Machine-learning estimates, not calculations

| compound | space group | system | functional | binding energy in the neutral charge state [eV] |
|---|---|---|---|---|
| bixbyite In2O3 | Ia-3 | C on In's site next to Fe on In's site | surrogate HSE06 | 0.85 |